Approximate values: calculated results with some random noise added.

The approximate HSE06 hybrid DFT result for the association energy (neutral pair from neutral constituents, > 0 is attractive) of C on Si's site next to In on Si's site in diamond cubic Si (Fd-3m) is about 1.05 eV.
The approximate HSE06 hybrid DFT association energy (neutral pair from neutral constituents, > 0 is attractive) for the complex formed by a Li interstitial and Mn on the Ga site (Li<sub>i</sub>–Mn<sub>Ga</sub>) in wurtzite GaN (P6<sub>3</sub>mc, hexagonal) is about 1.95 eV.
Density functional theory with approximate HSE06 hybrid DFT puts the association energy (neutral pair from neutral constituents, > 0 is attractive) for the complex formed by a Ga vacancy defect and Be on the Ga site (Vac<sub>Ga</sub>–Be<sub>Ga</sub>) in CuAu-I ordered In<sub>0.5</sub>Ga<sub>0.5</sub>As (P-4m2, tetragonal, ordered mixed crystal) (remark: Be_Ga–v_Ga(0) can rearrange into a lower defect; the host may rearrange around Be_Ga–v_Ga(0); Be_Ga–v_Ga can rearrange into a lower defect; v_Ga can rearrange into a lower defect) at about -0.11 eV.
For a system consisting of C on Si's site next to interstitial O in β-Si3N4 (P63/m) (remark: C_Si–O_i(0) can rearrange into a lower defect; C_Si–O_i can rearrange into a lower defect), the approximate HSE06 hybrid DFT association energy (neutral pair from neutral constituents, > 0 is attractive) is about 1.2 eV.
Note on the complex formed by an O interstitial and a F interstitial (O<sub>i</sub>–F<sub>i</sub>) in zinc-blende Si<sub>0.5</sub>Ge<sub>0.5</sub> (ordered mixed crystal) (remark: F_i can rearrange into a lower defect): association energy (neutral pair from neutral constituents, > 0 is attractive) with approximate HSE06 hybrid DFT is about 0.5 eV.
